ML estimates for real and hypothetical materials (not calculations).

When S in Ir at 400 K is calculated with ML-r²SCAN, the free energy of segregation to grain boundaries is -1.9 eV.
We ran ML-r²SCAN on glassy Ta2O5-Y2O3-MgO (molar ratio 37.1:24.2:38.7) (remark: a learned potential made the glass) and found that its static dielectric constant is 18.